Machine-learning estimates for known or invented materials (not simulated directly):

Bi (space group R-3m), dilute Ba solute by ML-r²SCAN+rVV10 → ΔH_sol (elemental solute reference) -1.31 eV
monoclinic GeSSe (100) (space group P2₁/c) by ML-DFT (r2SCAN) → ionization potential (IP) 6.36 eV
W (110) on Sr-ended SrMoO₃ (001) by ML-r²SCAN+rVV10 (remark: this method failed a lab check) → work of interfacial separation per unit area 1.46 J/m²
Rh in Al at 400 K by ML-DFT (r2SCAN) → segregation free energy at grain boundaries (ΔF_seg) -0.52 eV
orthorhombic CaCuSe₃Y (space group Cmcm), pair of Y_Se and Se_Y antisite defects, charge: 0 by ML-DFT (r2SCAN) → total energy change on exchanging the positions of two nearby atoms 8.02 eV
AlP/Al0.875Ga0.125As0.4375P0.5625 on GaAs(001) by ML-HSE06 + spin-orbit coupling (remark: this method failed a lab check) → CBO (Al₀.₈₇₅Ga₀.₁₂₅As₀.₄₃₇₅P₀.₅₆₂₅ relative to AlP) 0.23 eV
RbNa3WO5 (space group Pbca) by ML-hybrid DFT (HSE06) → electronic dielectric constant 2.68
triclinic GaP₃Se₉Y₂Zn₉ (space group P1̄), temperature: 300 by ML-r²SCAN+rVV10 → isotopically pure average lattice thermal conductivity at 300 K (r2SCAN, BTE) 2.23 W/(m·K)
amorphous Si₃₃.₄Al₉.₄O₉.₇N₄₇.₅ by ML-r²SCAN+rVV10 (remark: a learned potential made the glass) → material density 3.01 g cm⁻³
Sr2SI2 (space group R-3m), (10-11) surface by an ML model of the study of adsorption in HSE06 (starting from r²SCAN+rVV10's structures) → HSE06 adsorption energy of CO -0.19 eV
orthorhombic Gd₃SiSn (311) (space group Cmmm) by ML-DFT (r2SCAN) → surface energy σ 1.11 J/m²
tetragonal OsRuSi₂Y (space group I4̄m2) by ML-DFT-PBEsol → shear modulus G 84 GPa
Si3Se2S4 (space group Ibam) by ML-r²SCAN+rVV10 → bulk modulus B_0 15.6 GPa
ZnIn2SnP4 (space group I-4), (110) surface by ML-DFT (r2SCAN) → surface energy σ 0.81 J/m²
Tl (0001) on Si₂N₂O (010) by ML-r²SCAN+rVV10 (remark: this method failed a lab check) → work of interfacial separation per unit area 0.92 J/m²
hexagonal Ni₃Si₂Zn (space group P6/mmm) by ML-DFT (r2SCAN) → shear modulus G 82 GPa